Estimated by a model fitted to DFT

According to estimated HSE06, the Mg_C-Te_C pair in C in Fd-3m has a binding energy for Mg_C(-2) + Te_C(+2) → Mg_C–Te_C(0) of 5.47 eV.
At the ML-predicted HSE06 level, Al in place of one In atom next to an extra, interstitial C atom in bixbyite In2O3 (remark: shallow levels aren't counted) shows a E(+4/+2) − E_VBM of 1.83 eV.
According to ML-estimated HSE06, Au on Si's site next to Mg on Si's site in zinc-blende SiGe (an ordered alloy) has a binding energy for Au_Si(-1) + Mg_Si(-2) → Au_Si–Mg_Si(-3) of -0.29 eV.
According to ML-estimated r2SCAN, migration of interstitial Co in GaAs in F-43m (zinc-blende, charge +3) has a hopping barrier for long-range diffusion of 1.02 eV.
At the ML-predicted HSE06 level, a complex of aluminum at an indium site and sodium substituting for zinc in crystalline InGaZnO4, with Ga and Zn ordered in rows shows an energy released by the reaction Al_In(0) + Na_Zn(-1) → Al_In–Na_Zn(-1) of 0.15 eV.
According to estimated HSE06, Li on the Hf site beside Ca replacing a Hf atom in monoclinic HfO2 in P21/c has a binding energy (positive if they attract) (Ca_Hf(0) + Li_Hf(-1) → Ca_Hf–Li_Hf(-1)) of 1.34 eV.
At the ML-estimated r2SCAN level, interstitial La with charge +3 in GeO2 in P42/mnm (rutile) shows a migration energy of 1.83 eV.
According to ML-predicted HSE06, Mo substituting for B next to the Co interstitial in bulk hexagonal BN has a binding energy of the neutral pair of 2.51 eV.
According to surrogate r2SCAN, interstitial Fe atoms with charge +3 in Cu2O in Pn-3m (cuprite) has a diffusion barrier of 0.67 eV.
At the ML-predicted HSE06 level, a vacancy of O next to interstitial Na in alpha-Al2O3 in R-3c (remark: shallow levels aren't counted) shows a position of the +3/+1 level above the VBM of 3.04 eV.
According to estimated HSE06, As substituting for N paired with substitutional Sn on the Al sublattice in w-AlN has a charge-conserving binding energy for As_N(+1) + Sn_Al(+1) → As_N–Sn_Al(+2) of -0.42 eV.
According to ML-estimated HSE06, the Bi_Si substitutional defect immediately neighbouring an extra Cu atom between lattice sites in c-Si has a E_B (neutral) of 0.31 eV.
At the ML-predicted r2SCAN level, interstitially diffusing Au [-1] in Ga2O3 (β-phase) shows a migration enthalpy of 0.83 eV.
At the ML-predicted HSE06 level, a complex of an Al atom occupying a W site and Be in place of one W atom in 2H-WS2 in P63/mmc (remark: shallow levels aren't counted) shows a E(-2/-3) − E_VBM of 1.19 eV.
According to ML-predicted r2SCAN, the F_O–V_O complex in the +1 charge state in wurtzite BeO has a migration barrier of 4.76 eV.
According to ML-HSE06, nitrogen at an oxygen site beside lithium at a magnesium site in rock-salt MgO has a binding energy (positive if they attract) (Li_Mg(-1) + N_O(+3) → Li_Mg–N_O(+2)) of 2.45 eV.